Estimates from a network trained on simulations for known or invented materials (not simulated directly).

[ML-r²SCAN] SnMo4Re2Se8 (I4/m): ε∞ = 16.5
[ML-r2SCAN+rVV10] Ba4CaSn4As6(10-11) surface (R32): surface energy per unit area = 0.62 J m⁻²
[an ML model of the study of a defect (r2SCAN, against HSE06's band edges, with one trapped carrier's self-interaction removed)] CaNbO4 (P-1), Ti_Nb (remark: further charges may be stable): defect formation energy at mid-gap under the most favorable growth conditions = -0.67 eV
[ML-r2SCAN, quasi-harmonic to first order] CaDy2Te4 (C2/m): mean linear thermal expansion coefficient at 300 K from r2SCAN = 12.4 10⁻⁶/K
[ML-r²SCAN] VRh3 on BAs(110): specific interfacial energy = 0.96 J m⁻²
[ML-r2SCAN with HSE06 band edges] Pd2B/N-terminated diamond (111) interface (remark: this method failed a lab check): φBn = 0.74 eV
[ML-r²SCAN] Fe2Pd5 (P-42m): plasma frequency = 4.71 eV
[ML-r²SCAN] Ba2Ag6Zn3 (P-62m): heat of formation = -0.14 eV atom⁻¹
[ML-r2SCAN with HSE06's shift] amorphous Hf50Ge35Pb15 oxide (remark: a learned potential made the glass; this method failed a lab check): estimated Tauc-plot optical bandgap = 4.54 eV
[ML-r2SCAN with hybrid band edges] amorphous Be0.9Bi0.1O0.64N0.27 on a GaN substrate (remark: a learned potential made the glass; this method failed a lab check): band offset CBM(Be0.9Bi0.1O0.64N0.27) − CBM(GaN) = 1.48 eV
[ML-r2SCAN+rVV10] Sn (100)–1L-BiOCl interface: Wad (unrelaxed) = 0.27 J m⁻²
[ML-r²SCAN] SrTiWO6 (P-1): hole effective mass = 4.5 mₑ
[ML-r2SCAN with HSE06's shift] a-ZrO2-TiO2-P2O5 (molar ratio 49.7:39.8:10.5) (remark: a learned potential made the glass; this method failed a lab check): estimated Tauc-plot optical bandgap = 4.35 eV
[ML-r²SCAN] LiMg8Al8H41(101) surface (P21): surface energy per unit area = 0.35 J m⁻²
[ML-r2SCANh] In24Bi7BN32 (P1): heat of formation = 0.08 eV atom⁻¹
[ML-PBEsol] Hf2Zr4N4O3(001) surface (P21/m): work function φ = 3.81 eV